Neural-network predictions for real and hypothetical materials (not simulated directly)

[an ML model of the study of adsorption in HSE06 (starting from r2SCAN+rVV10's structures)] (11-20)-oriented InSb2Se surface (space group R3m, rhombohedral): energy of oxygen adsorption with the Heyd–Scuseria–Ernzerhof (HSE06) functional = 0.88 eV
[ML-RPBE] (001)-oriented Bi4Ca3 surface (space group Cmcm, orthorhombic): DFT-RPBE adsorption energy E_ads of N = 0.78 eV
[ML-RPBE] MgCr2O4 (magnesium chromite) (space group R32, rhombohedral), (01-12) face: DFT-RPBE adsorption energy E_ads of Cl = -0.86 eV
[ML-RPBE] (10-10)-oriented Pd4NiSr surface (space group P-6m2, hexagonal): DFT-RPBE adsorption energy E_ads of H = -0.56 eV
[an ML model of the study of adsorption in HSE06+D4 (starting from r2SCAN's structures)] (001)-oriented Y6As5S surface (space group C2/m, monoclinic): HSE06-D4 E_ad of F = -2.41 eV
[ML-RPBE] (116)-oriented Al2CuLaSi surface (space group I4mm, tetragonal): DFT-RPBE adsorption energy E_ads of O = -1.75 eV
[an ML model of the study of adsorption in HSE06+D4 (starting from r2SCAN's structures)] (111)-oriented Zr2ScN3 surface (space group Pnma, orthorhombic): HSE06-D4 E_ad of H = -0.41 eV
[an ML model of the study of adsorption in HSE06 (starting from r2SCAN's structures)] (100)-oriented BePt4Ge2Si surface (space group P2_1, monoclinic): energy of hydrogen adsorption with the Heyd–Scuseria–Ernzerhof (HSE06) functional = -0.32 eV
[ML-RPBE] (110)-oriented Ni6Dy15La6B2Sb5 surface (space group I4/mcm, tetragonal): CO adsorption energy (RPBE) = -2.16 eV
[an ML model of the study of adsorption in HSE06 (starting from r2SCAN's structures)] (01-12)-oriented ZrN3Al2 surface (space group P-3m1, trigonal): energy of hydrogen adsorption with the Heyd–Scuseria–Ernzerhof (HSE06) functional = -0.59 eV
[ML-DFT-r2SCAN] (100)-oriented Ru4Al5Ge surface (space group C2/m, monoclinic): r²SCAN adsorption energy of O = -1.04 eV
[an ML model of the study of adsorption in HSE06+D4 (starting from r2SCAN's structures)] (111)-oriented MnCu3 surface (space group Pm-3m, cubic): HSE06-D4 E_ad of O = 0.13 eV
[ML-DFT-r2SCAN] (001)-oriented ordered Sr0.75Ca0.25 surface (space group P4/mmm, tetragonal): CO adsorption energy (r2SCAN) = -1.66 eV
[ML-RPBE] (001)-oriented WCu4O5 surface (space group P-42m, tetragonal): DFT-RPBE adsorption energy E_ads of O = 2.00 eV
[ML-RPBE] (111)-oriented AlHgPd2 surface (space group P4/mmm, tetragonal): DFT-RPBE adsorption energy E_ads of N = 1.09 eV
[ML-BEEF-vdW, on RPBE's structures] Ag2PtIn (space group P4/mmm), (001) surface: energy of adsorption E_ad of hydrogen at the BEEF-vdW level = 0.13 eV